This document contains no calculations or measurements, only machine-learned estimates of what each named method would give. Some random noise has been added.

Surrogate DFT-r2SCAN puts the dopant segregation energy for Cl at an interstitial site at the junction of YGe and Si(100) (remark: an idealized interface) at -3.3 eV.
Evaluating the E_bind (neutral defects, positive = bound) for the complex formed by an arsenic-for-oxygen substitution and a vacant oxygen site in rutile TiO2 (P42/mnm, no. 136) with surrogate DFT-HSE06 gives 1.4 eV.
The entry for the In(101)/HfN(001) interface after the addition of 4.5e14 Mn atoms per square centimetre (remark: not checked against measurements) records the surrogate DFT-r2SCAN relaxed separation energy per unit area as 2.1 J/m^2.
Surrogate DFT-HSE06 complex binding energy (neutral defects, energy released on pairing) for Cl on Si's site next to Co on Si's site in diamond cubic Si (Fd-3m): 1.9 eV.
Note on the defect in silicon-I made by adding Ru at an interstitial site to a dopant-vacancy complex of composition Se4V: neutral-interstitial binding energy with surrogate DFT-HSE06 is 0.8 eV.
Density functional theory with surrogate r²SCAN+rVV10 puts the relaxed separation work (lower of the values for leaving the impurity on the film or on the substrate) for Cu(001) on TiSi-terminated Ti5Si3(0001) with H at a dose of 1.3e15 cm^-2 where the two meet (remark: this method has passed no lab check, and failed one on pairs that react) at 2.0 J/m^2.
Note on one Al atom in place of a host Si atom where Ca2N meets Si(111) (remark: an idealized interface): segregation energy (best interface site versus semiconductor bulk, negative values favour pile-up) with surrogate DFT-r2SCAN is -0.2 eV.
[surrogate DFT-HSE06] The binding energy (neutral defects, > 0 is attractive) for the complex formed by a substitutional Ti atom and an interstitial O atom in germanium (Ge) is 1.8 eV.
The entry for B occupying one Ge site at the interface between Bi (arsenic type) and Ge(111) (remark: an idealized interface) records the surrogate DFT-r2SCAN segregation energy (minimum dopant energy over interface sites minus its energy within the semiconductor) as about -0.22 eV.
For the interface between Cu(001) and V-terminated V2AlC(0001) containing 6.0e14 atoms/cm² of Cl (remark: this method has passed no lab check, and failed one on pairs that react), surrogate r²SCAN+rVV10 gives the relaxed work of separation (impurity left on the energetically preferred surface) as 0.55 J/m^2.
The surrogate DFT-HSE06 data give the binding energy E$_b$ for neutral defects (positive = bound) for C on O's site next to Cd on Al's site in α-Al2O3 (R-3c) as 1.06 eV.
The value we adopt for the surrogate DFT-HSE06 pair binding energy (neutral defects, energy cost of separating the pair) of the Mn_i–As_Si pair in elemental silicon is 0.3 eV.
Evaluating the segregation energy (dopant energy at the best interface site minus that inside the semiconductor) for Sn occupying one Si site at the boundary between SiGe(100) and a film of Mo (remark: an idealized interface) with surrogate DFT-r2SCAN gives about -0.16 eV.
The binding energy (positive if they attract) (between neutral defects) that surrogate DFT-HSE06 assigns to Li on Ga's site next to Te on As's site in zinc-blende GaAs (F-43m) is 2.18 eV.
